Estimates for ideal, clean interfaces

[ML-r2SCAN+rVV10] Cmcm SrSn(111) on Im-3m Nb(111): work of separation = 2 J m-2
[ML-r2SCAN+rVV10] MgB-terminated magnesium diboride (10−14) with a palladium(111) overlayer (remark: this method has passed no lab check, and failed one on pairs that react): work of separation = 3.6 J m-2
[ML-r2SCAN+rVV10] P63/mmc Ti2AlN(0001) on P3112 V6C5(0001): work of separation = 6.9 J m-2
[ML-r2SCAN+rVV10] B2 YAg(111) on a trigonal nickel ditelluride (0001) substrate: work of separation = 2.4 J m-2
[ML-r2SCAN+rVV10] tetragonal Ta₂Se(001) on a cubic ytterbium(110) substrate: work of separation = 1.1 J m-2
[ML-r2SCAN+rVV10] P212121 BaSiO3(001) on I41/a BaWO4(101): work of separation = 0.7 J m-2
[ML-r2SCAN+rVV10] Pbcn Mo2C(010) on Fd-3m ZrW2(111): work of separation = 5.4 J m-2
[ML-r2SCAN+rVV10] strontium oxide (001) with a copper(001) overlayer (remark: this method failed a lab check: a work of adhesion's change between two substrates): work of separation = 1 J m-2
[ML-r2SCAN+rVV10] cubic MgAu(110) on a bcc vanadium(110) substrate: work of separation = 3 J m-2
[ML-r2SCAN+rVV10] tetragonal titanium hydride (112) on an orthorhombic Te₂SO₇(010) substrate (remark: this method failed a lab check: work of separation): work of separation = 0.8 J m-2
[ML-r2SCAN+rVV10] tetragonal tungsten monoboride (001) on a fcc palladium(100) substrate: work of separation = 4.3 J m-2
[ML-r2SCAN+rVV10] antifluorite dirhodium phosphide (100) on a tetragonal ditantalum boride (001) substrate: work of separation = 6.1 J m-2
[ML-r2SCAN+rVV10] tantalum pentoxide (110) with a strontium(111) overlayer (remark: this method failed a lab check: a work of adhesion's change between two substrates): work of separation = 1.9 J m-2
[ML-r2SCAN+rVV10] Ima2 Ba2In2O5(100) on P212121 As2O5(100): work of separation = 2.4 J m-2
[ML-r2SCAN+rVV10] P63/mmc Os(10-11) on Cmc21 Al4CO4(110) (remark: this method failed a lab check: work of separation): work of separation = 1.4 J m-2
[ML-r2SCAN+rVV10] F-43m BP(110) on Pnma TlAgTe(001): work of separation = 0.8 J m-2
[ML-r2SCAN+rVV10] tetragonal trinickel phosphide (110) on a tetragonal Cu₂CdSiTe₄(001) substrate (remark: this method failed a lab check: work of separation): work of separation = 1.1 J m-2
[ML-r2SCAN+rVV10] trigonal IrGe₄(0001) on a cubic hafnium oxide (111) substrate (remark: this method failed a lab check: work of separation): work of separation = 0.9 J m-2
[ML-r2SCAN+rVV10] orthorhombic BaAg₂(011) on a tetragonal HfSiS(001) substrate: work of separation = 0.8 J m-2
[ML-r2SCAN+rVV10] fcc silver(110) on a rhombohedral yttrium oxyfluoride (0001) substrate (remark: this method failed a lab check: work of separation): work of separation = 0.5 J m-2
[ML-r2SCAN+rVV10] cubic LaRh₂(110) on a cubic ScPtSb(110) substrate (remark: this method failed a lab check: work of separation): work of separation = 2.5 J m-2
[ML-r2SCAN+rVV10] Pm-3m ScPt3(110) on I4/mcm TiSb2(101): work of separation = 3.3 J m-2
[ML-r2SCAN+rVV10] YLF(112) with an Al₃Sc(111) overlayer (remark: this method failed a lab check: a work of adhesion's change between two substrates): work of separation = 0.5 J m-2
[ML-r2SCAN+rVV10] orthorhombic platinum monogermanide (001) on an orthorhombic SrNbO₃(101) substrate: work of separation = 1.7 J m-2
[ML-r2SCAN+rVV10] Pm-3m NiAl(110) on I-42d CuGaSe2(110) (remark: this method failed a lab check: work of separation): work of separation = 1.1 J m-2
[ML-r2SCAN+rVV10] cubic calcium(100) on a L12 HfIr₃(111) substrate: work of separation = 2.5 J m-2
[ML-r2SCAN+rVV10] fcc cobalt(111) on a cubic barium magnesium tungstate (111) substrate (remark: this method failed a lab check: work of separation): work of separation = 0.8 J m-2
[ML-r2SCAN+rVV10] zinc blende-structured boron nitride (110) with a magnesium(0001) overlayer (remark: this method failed its lab check): work of separation = 0.8 J m-2
[ML-r2SCAN+rVV10] rutile ruthenium dioxide (110) on a cubic gallium nitride (110) substrate (remark: this method failed a lab check: work of separation): work of separation = 1 J m-2
[ML-r2SCAN+rVV10] bcc sodium(110) on a fcc cobalt(111) substrate: work of separation = 1.5 J m-2
[ML-r2SCAN+rVV10] orthorhombic ditungsten carbide (101) on a cubic SrMg(110) substrate: work of separation = 2.6 J m-2
[ML-r2SCAN+rVV10] tetragonal titanium trialuminide (112) on a tetragonal molybdenum dioxide (100) substrate: work of separation = 2.7 J m-2